Crystal	Functional	Remark	Predicted Tauc gap energy ET [eV]
amorphous (TiO2)0.649(Bi2O3)0.243(La2O3)0.108	ML-r2SCAN with HSE06's shift	a learned potential made the glass; this method failed a lab check	3.71